ZrNi$_2$ in P6$_3$/mmc
functional: ML-r²SCAN
bulk modulus B$_0$: 177 GPa